Approximate values from a learned model (not calculations):

ordered GaAs0.5P0.5 (R3m), (11-20) surface, from the bulk band edges by ML-HSE06 => ionization energy 5.40 eV
amorphous Ta59P41 oxynitride with 7% N by ML-r²SCAN (remark: a learned potential made the glass) => static dielectric constant 12.3
SrAl4Te7 (Pmn21) by ML-r²SCAN+rVV10 => bulk modulus 21.8 GPa
Br3Cl22InLa12Os2 (C2) by ML-r²SCAN+rVV10 and PBEsol+U => electronic permittivity 5.46
Cs3NNa14O16Pb3 (P-1), Nd replacing Na by ML-r²SCAN with HSE06 band edges (remark: further charges may be stable; 4f levels left out) => transition level above valence band (+1/0) 2.17 eV
cobalt manganese sulfide (CoMnS) (P213), (1 1 0) surface by ML-r²SCAN => adsorption energy of S by r2SCAN -1.77 eV
amorphous nickel-hafnium-silicon alloy (70 at.% Ni, 7 at.% Hf and 23 at.% Si) by ML-r²SCAN (remark: a learned potential made the glass; the modulus is about 15% above a fully relaxed glass's) => Young's modulus 133 GPa
rubidium yttrium uranium oxide (Rb3Y3UO8) (R-3m) by ML-r²SCAN+rVV10 => predicted band gap 0.60 eV
rubidium bismuth rhodium bromide (Rb4BiRhBr9) (P63/m) by ML-r²SCAN+rVV10 => predicted band gap 0.59 eV
Os on α-Ga2O3(11-20) by ML-r²SCAN with HSE06 band edges (remark: this method failed a lab check) => electron barrier 1.12 eV
ordered CdSe0.75S0.25 (Pmn21), Br replacing S, at the allowed chemical potentials that minimize its formation energy by ML-r²SCAN+rVV10 with HSE06 band edges (remark: further charges may be stable) => formation energy with Fermi level in mid gap -0.28 eV
Na3Gd2YC6O18 (P-1) by ML-r²SCAN => mean electron mass 35 m_e
GaAsP (6.25% P)/In0.3125Ga0.6875As0.6875Sb0.3125 heterostructure, coherently strained to (001)-oriented Si0.5Ge0.5 by ML-HSE06+SOC (remark: this method failed a lab check) => electron barrier from the first layer into the second -0.19 eV
BiIr2O7 (Pmm2), Ir and Bi on each other's sites, charge: 0 by ML-r²SCAN => energy to exchange two nearby atoms 1.40 eV
a-SiO2/a-HfO2 (oxide layer: 75% Ge + 25% Mo) by ML-r²SCAN (remark: a learned potential made the glass; this method failed a lab check; the HfO2 is largely crystalline) => threshold shift -0.145 V
InP(110) covered by Au(111) by ML-r²SCAN+rVV10 with HSE06 band edges (remark: this method failed a lab check) => electron barrier 0.45 eV
Mg-Pd compound Mg2Pd (I4/mcm), (3 2 1) surface by ML-r²SCAN => surface energy 1.11 J/m2
cesium lutetium zinc fluoride (CsLuZnF6) (P21/m) by ML-HSE06 (remark: without LO-TO splitting) => top optical phonon 528 cm-1
Mg-Ag compound Mg15Ag (P-6m2) by ML-r²SCAN => shear modulus 23.5 GPa
LaTh2Mo2N6 (C2/m) by ML-r²SCAN => bulk modulus 180 GPa
Sr7CaTh8Al14Rh2O48 (C2/m) by ML-HSE06 => electronic permittivity 3.82
barium magnesium bismuth iodide (BaMgBiI) (P-3m1) by ML-r²SCAN => hole mass 1.05 m_e
C4H7OTi (P-1) by ML-HSE06 => predicted band gap 3.68 eV
RhBi2 on InGaP2(001) by ML-r²SCAN with HSE06 band edges (remark: this method failed a lab check) => electron barrier 0.96 eV